Output of a DFT surrogate for possibly hypothetical materials (not calculations):

| Crystal | Space group | Theory | Remark | Result |
|---|---|---|---|---|
| Ni7Ca3Se2 | R-3m | ML-r2SCAN | probably metallic, and in good metals electrons carry most of the heat | minimum lattice thermal conductivity κ_min 0.91 W m⁻¹ K⁻¹ |
| InPdZr6 | P4/mmm | ML-r2SCAN | - | imaginary part of the dielectric function at 633 nm 22.4 |